Surrogate-model predictions

Formula & Functional & Remark & Separation work [J m-2] \\
\hline
tetragonal CuMnAs(100)/orthorhombic Ag3PS4(010) interface & surrogate r2SCAN+rVV10 & this method failed a lab check: work of separation & 1.5 \\